InGaAs (31.25% In)/InAlAs (12.5% In) (substrate: GaAs(110)) by ML-HSE06 + spin-orbit coupling (remark: this method failed a lab check) => hole barrier from the first layer into the second 0.57 eV
AlGaP (81.25% Al)/AlAsP (75% P) (substrate: Al₀.₀₆₂₅Ga₀.₉₃₇₅P(110)) by ML-HSE06 + spin-orbit coupling (remark: this method failed a lab check) => hole barrier from the first layer into the second -0.14 eV
In0.25Ga0.75As/In0.1875Ga0.8125As on InP(110) by ML-HSE06 + spin-orbit coupling (remark: this method failed a lab check) => hole barrier from the first layer into the second -0.01 eV
In₀.₀₆₂₅Al₀.₉₃₇₅As₀.₂₅Sb₀.₇₅/Al₀.₅Ga₀.₅As₀.₂₅Sb₀.₇₅ (substrate: InAs(001)) by ML-HSE06 + spin-orbit coupling (remark: this method failed a lab check) => hole barrier from the first layer into the second -0.22 eV
Al₀.₂₅Ga₀.₇₅As₀.₆₈₇₅P₀.₃₁₂₅/InAlP (87.5% In) (substrate: InP(001)) by ML-HSE06 + spin-orbit coupling (remark: this method failed a lab check) => hole barrier from the first layer into the second 0.47 eV
Al0.375Ga0.625As/In0.5Al0.5As on InP(001) by ML-HSE06 + spin-orbit coupling (remark: this method failed a lab check) => hole barrier from the first layer into the second 0.25 eV
In₀.₅Ga₀.₅As₀.₉₃₇₅Sb₀.₀₆₂₅/HgMgSe (37.5% Hg) (substrate: In₀.₈₇₅Ga₀.₁₂₅As(001)) by ML-HSE06 + spin-orbit coupling (remark: this method failed a lab check) => hole barrier from the first layer into the second 1.06 eV
InGaAs (12.5% In)/AlAsP (31.25% P) (substrate: Ge(110)) by ML-HSE06 + spin-orbit coupling (remark: this method failed a lab check) => hole barrier from the first layer into the second 0.77 eV